Formula  Space group  Theory  Estimated fundamental gap including spin–orbit effects [eV]
Zn5Na2As4  #2  ML-hybrid DFT (HSE06)  0.72
Hf2TaCo2  Immm  ML-DFT (r2SCAN)  0.00